Estimated by a model fitted to DFT

ML-r2SCAN+rVV10 run on hexagonal Co(10-11) with a CuAu(001) overlayer finished: work of separation = 3.55 J/m²
ML-r2SCAN+rVV10 run on TaO2(100) with a Nb3Sn(111) overlayer finished: work of separation = 1.92 J/m²
ML-r2SCAN+rVV10 run on I4/mcm W5Si3(100) on P-31c Ti3O(10-10) finished: work of separation = 3.89 J/m²
ML-r2SCAN+rVV10 run on Ba2ZrS4(001) with a TaO2(100) overlayer (remark: this method failed a lab check: work of separation) finished: work of separation = 0.94 J/m²
ML-r2SCAN+rVV10 run on AlSb(110) with a ScSi(111) overlayer (remark: this method failed a lab check: work of separation) finished: work of separation = 1.23 J/m²
ML-r2SCAN+rVV10 run on Fm-3m ZrC(100) on P41212 Ti5Si4(001) finished: work of separation = 3.14 J/m²
ML-r2SCAN+rVV10 run on BaI2(001) with a ZrB2(11-20) overlayer (remark: this method failed a lab check: work of separation) finished: work of separation = 0.77 J/m²
ML-r2SCAN+rVV10 run on La2Si2O7(011) with a FeS2(100) overlayer finished: work of separation = 0.44 J/m²
ML-r2SCAN+rVV10 run on P63/mmc LaSeF(0001) on R-3 ZnGeO3(0001) finished: work of separation = 1.08 J/m²
ML-r2SCAN+rVV10 run on Pb2ZrTiO6(110) [perovskite (100)] with a VFeSb(100) overlayer finished: work of separation = 1.59 J/m²
ML-r2SCAN+rVV10 run on hexagonal Co(0001) with a ScGe(111) overlayer finished: work of separation = 2.97 J/m²
ML-r2SCAN+rVV10 run on CaZn2As2(0001) with a FeNi3(100) overlayer (remark: this method failed a lab check: work of separation) finished: work of separation = 2.37 J/m²
ML-r2SCAN+rVV10 run on ScNiSb(110) with a LiCl(100) overlayer finished: work of separation = 0.5 J/m²
ML-r2SCAN+rVV10 run on Pb(001) on WB(112) (α-MoB structure) (remark: this method has passed no lab check, and failed one on pairs that react) finished: work of separation = 1.56 J/m²
ML-r2SCAN+rVV10 run on MgBr2(0001) with a ScAl3N4(010) [wurtzite (11-20)] overlayer finished: work of separation = 0.31 J/m²
ML-r2SCAN+rVV10 run on CsHgF3(110) with a Rh(111) overlayer (remark: this method failed a lab check: work of separation) finished: work of separation = 1.19 J/m²